| compound | symmetry | theory | mean sound speed [km/s] |
|---|---|---|---|
| ZrHf<sub>2</sub>Nb<sub>6</sub> | No. 12 | ML-r2SCAN meta-GGA | 2.0 |
| Mg<sub>2</sub>ZrTiIr<sub>2</sub>Rh<sub>2</sub> | No. 217 | ML-r2SCAN meta-GGA | 3.3 |
| Mn3PdGa3Y | R3 | ML-r2SCAN meta-GGA | 2.8 |
| C14H30W8O4Pt | P-1 | ML-r2SCAN+rVV10 | 1.8 |
| Ca2MgIn2Al | Ibam | ML-r2SCAN meta-GGA | 2.8 |
| Mg2PuO4 | P4122 | ML-r2SCAN meta-GGA | 3.3 |
| BaSc<sub>2</sub>RhIn | No. 123 | ML-r2SCAN meta-GGA | 2.4 |
| La<sub>2</sub>Al<sub>2</sub>Si | No. 63 | ML-r2SCAN meta-GGA | 3.5 |
| La3Ta | P63mc | ML-r2SCAN meta-GGA | 1.6 |
| CsNa<sub>2</sub>AuO<sub>2</sub> | No. 58 | ML-r2SCAN meta-GGA | 1.9 |
| SrScSn3Sb4 | Pmm2 | ML-r2SCAN+rVV10 | 2.2 |
| LaNi<sub>4</sub>In | No. 65 | ML-r2SCAN meta-GGA | 2.8 |
| C<sub>3</sub>H<sub>3</sub>InO<sub>6</sub> (indium formate) | No. 9 | ML-r2SCAN+U+rVV10 | 2.5 |
| Ba<sub>2</sub>Sr<sub>3</sub>P<sub>2</sub>Pt<sub>7</sub> | No. 121 | ML-r2SCAN meta-GGA | 2.0 |
| Ti5IrPd6 | Immm | ML-r2SCAN meta-GGA | 2.8 |
| YTi6Sn6 | P6/mmm | ML-r2SCAN meta-GGA | 3.5 |
| Na<sub>2</sub>Sc<sub>5</sub>Ag<sub>3</sub>Te<sub>10</sub> | No. 2 | ML-r2SCAN+rVV10 | 2.2 |
| Ca<sub>7</sub>Be<sub>7</sub>Zn<sub>2</sub>O<sub>16</sub> | No. 6 | ML-r2SCAN meta-GGA | 4.8 |
| HoMnF<sub>7</sub> | No. 14 | ML-r2SCAN+U | 3.2 |
| YRu<sub>2</sub>Pd | No. 123 | ML-r2SCAN meta-GGA | 3.0 |
| TiGaAl<sub>2</sub> | No. 63 | ML-r2SCAN meta-GGA | 4.7 |
| Ba<sub>3</sub>Cr(BO<sub>3</sub>)<sub>3</sub> | No. 148 | ML-r2SCAN+U | 3.3 |
| In<sub>2</sub>Rh<sub>4</sub>P<sub>3</sub> | No. 119 | ML-r2SCAN meta-GGA | 2.8 |
| SrCuIrO<sub>6</sub> | No. 5 | ML-r2SCAN meta-GGA | 2.7 |
| V<sub>2</sub>IrSi<sub>2</sub> | No. 127 | ML-r2SCAN meta-GGA | 4.3 |
| Cu6ZnFe2Ge3S12 | P21/m | ML-r2SCAN meta-GGA | 3.1 |
| Ti<sub>3</sub>SeS<sub>5</sub> | No. 156 | ML-r2SCAN+rVV10 | 3.0 |
| La<sub>3</sub>MgSn<sub>3</sub>GeBi<sub>4</sub>Se<sub>4</sub> | No. 47 | ML-r2SCAN+rVV10 | 2.2 |
| KCr<sub>2</sub>Te<sub>4</sub> | No. 11 | ML-r2SCAN meta-GGA | 1.8 |
| CsLaSe<sub>2</sub> | No. 166 | ML-r2SCAN+rVV10 | 2.2 |
| RbNa<sub>2</sub>Cu<sub>2</sub>NiH<sub>9</sub> | No. 2 | ML-r2SCAN meta-GGA | 2.4 |
| LaYSb | No. 129 | ML-r2SCAN+rVV10 | 2.6 |